formula	symmetry	system	theory	remark	result
monoclinic Pd6Nb2Sc6O25	P2/m, #10	-	ML-HSE	-	predicted energy band gap 1.6 eV
Sc5C2	P-3m1	-	ML-r²SCAN	-	ρ(300 K) 61 uOhm cm
trigonal La2O3(0001) on top of orthorhombic BiInO3(100)	-	-	ML-r2SCAN+rVV10	this method failed a lab check	ideal work of separation (W_sep) 1.6 J/m²
Zn	Fm-3m	Zn migration by the interstitial mechanism, path: the easiest	ML-r2SCAN on a learned potential's paths	-	Em 0.0 eV
Pt (platinum)	-	Sc in dilute solid solution	ML-r²SCAN	-	impurity solution energy relative to its pure element -4.4 eV
trigonal Bi2PdMn2	P3m1, #156	Bi–Pd antisite pair, charge: 0	ML-r²SCAN	-	ΔE for site exchange of a nearby atom pair 1.8 eV
Li3GaN2	Ibam	-	ML-r²SCAN	-	hole mass 1.2 m₀
amorphous Si30.6Nb4.2O52.2N13	-	-	ML-r2SCAN+rVV10	a learned potential made the glass	modulus of elasticity in tension 93 GPa
Y2MgTe4	Imma	-	ML-r2SCAN and r2SCAN+rVV10	-	ε∞ 7.7
triclinic CuNa2SiSe2O10	P-1, #2	-	ML-r²SCAN	-	CBM effective mass 17 m₀
SnCo(WO3)2	R-3	(0001) surface, from the bulk band edges	ML-r2SCAN+U	-	valence band maximum below the vacuum level 4.5 eV
amorphous niobium-silicon-arsenic-tellurium (27 at.% Nb, 37 at.% Si, 22 at.% As and 14 at.% Te)	-	-	ML-r2SCAN with HSE06's shift	a learned potential made the glass; this method failed a lab check	predicted Tauc band gap 1.7 eV
rhombohedral SrSc2O4 (strontium scandate)	R-3m, #166	-	ML-r2SCAN and r2SCAN+rVV10	-	static relative permittivity 17
Co2Si on a GaN(0001) substrate	-	-	ML-r2SCAN with HSE06 band edges	this method failed a lab check	barrier height ΦBn 1.0 eV
orthorhombic Sr3GeO(010)/orthorhombic TlF(100) interface	-	-	ML-r2SCAN+rVV10 with HSE06 band edges	-	VBM of the film relative to the substrate 3.5 eV
AgGaS2	I-42d	Cr on Ga's site	ML-DD-RSH-CAM	further charges may be stable	(1-/0) defect level above the top of the valence band 1.5 eV
orthorhombic Mn4Ce4NaTeO15	P222, #16	-	ML-r2SCAN+U	-	predicted energy band gap 0.0 eV
(321)-oriented cubic CaGe surface	Pm-3m, #221	-	ML-RPBE	-	energy of oxygen adsorption with the revised Perdew–Burke–Ernzerhof (RPBE) functional -1.4 eV
Cd3Sn2O7	Cmc21	-	ML-HSE06 with spin-orbit coupling where it matters, over all directions	-	CBM effective mass 0.20 m₀
Ca2ScRu3	Cmmm	-	ML-r²SCAN	-	plasma frequency ωp 5.3 eV
InAs/InAs0.0625P0.9375 on GaAs(001)	-	-	ML-HSE06 with spin–orbit coupling	this method failed a lab check	VBM of the first layer relative to the second layer 0.6 eV
LiP2HS6	C2/c	-	ML-r2SCAN+rVV10	-	CBM effective mass 1.3 m₀
orthorhombic La2SbSe2	Ibam, #72	-	ML-r2SCAN+rVV10	-	predicted energy band gap 0.0 eV
GaAs0.1875Sb0.8125/Cd0.6875Mg0.3125S0.9375Te0.0625 heterostructure, pseudomorphic on GaSb(001)	-	-	ML-HSE06 with spin–orbit coupling	this method failed a lab check	VBM of the first layer relative to the second layer 1.7 eV
AlAs0.6875P0.3125/Al0.375Ga0.625As0.4375P0.5625 heterostructure, pseudomorphic on InP(001)	-	-	ML-HSE06 with spin–orbit coupling	this method failed a lab check	CBM of the second layer relative to the first layer 0.1 eV
YInPmN3	Cc	-	ML-r²SCAN	without LO-TO splitting	highest optical phonon frequency at Γ 594 cm-1
(001)-oriented orthorhombic Au2CuLa3 surface	Cmmm, #65	-	ML-r²SCAN	-	surface formation energy 0.9 J/m²
BP	P63mc	interstitial H, in the growth that favours it most	ML-r2SCAN with HSE06 band edges	further charges may be stable	formation energy with the Fermi level at midgap 3.3 eV
BAlO3	P63cm	-	ML-r²SCAN	-	ion-clamped dielectric constant (r²SCAN) 2.9
monoclinic BaSnV2O8	C2/m, #12	v_Ba× center, barium-rich environment	ML-r²SCAN	-	E_form 11.6 eV
rhombohedral Ag15Pd2Ca2	R-3m, #166	-	ML-r²SCAN	-	ρ(300 K) 6 uOhm cm
orthorhombic Fr6O2S	Pnma, #62	-	ML-HSE	-	predicted energy band gap 1.8 eV